These calculated values have been blurred a little, so none is exact.

The predicted E_bind (neutral defects, isolated defects minus complex) for C at the Al position next to Ti at the Al position in sapphire (aluminum(III) oxide) (remark: C_Al–Ti_Al(0) has rearranged away from the named sites), using approximate HSE06 hybrid DFT, is about 1.40 eV.
For the E_bind (neutral defects, isolated defects minus complex) of Al at the Zn position next to Sn at the In position in indium gallium zinc oxide (P2/m, no. 10, ordered arrangement of the alloy atoms), approximate HSE06 hybrid DFT yields -0.18 eV.
The E_bind (neutral defects, isolated defects minus complex) for Al at the Hf position next to C at the O position in ordered Hf0.5Zr0.5O2 (Pc, no. 7, ordered arrangement of the alloy atoms), according to approximate HSE06 hybrid DFT, is about 3.1 eV.
In this work, the E_bind (neutral defects, isolated defects minus complex) for N at the P position next to a Ga vacancy in zinc-blende gallium monophosphide (remark: N_P–v_Ga can rearrange into a lower defect; v_Ga can rearrange into a lower defect) at the approximate HSE06 hybrid DFT level is -0.05 eV.
Note on Hf on Si's site next to a vacancy of N in beta-Si3N4 (P63/m): E_bind (neutral defects, isolated defects minus complex) with approximate HSE06 hybrid DFT is 2.27 eV.
Property: E_bind (neutral defects, isolated defects minus complex); system: In at the Ga position next to a Ga interstitial in beta-gallium sesquioxide (C2/m, no. 12); approximate HSE06 hybrid DFT value: 0.4 eV.
Entry for Y at the Hf position next to Zr at the Hf position in monoclinic hafnium(IV) oxide (P21/c, no. 14): approximate HSE06 hybrid DFT E_bind (neutral defects, isolated defects minus complex) = about -0.35 eV.
The E_bind (neutral defects, isolated defects minus complex) for As on the Ga site next to N at the As position in zinc-blende gallium monoarsenide, according to approximate HSE06 hybrid DFT, is about 1.2 eV.
Evaluating the E_bind (neutral defects, isolated defects minus complex) for Si on Ga's site next to Sn on Ga's site in wurtzite GaN (P63mc) with approximate HSE06 hybrid DFT gives about -0.69 eV.
Result for C at the P position next to Sn at the In position in zinc-blende indium monophosphide (F-43m, no. 216), approximate HSE06 hybrid DFT level, E_bind (neutral defects, isolated defects minus complex): 1.9 eV.
Modelling Li on Ga's site next to Sc on Ga's site in wurtzite GaN (P63mc) with approximate HSE06 hybrid DFT, one finds that the E_bind (neutral defects, isolated defects minus complex) is about 0.6 eV.
At the approximate HSE06 hybrid DFT level, the E_bind (neutral defects, isolated defects minus complex) for Ge at the Zr position next to Nb at the Zr position in monoclinic zirconium(IV) oxide (P21/c, no. 14) is about 0.16 eV.
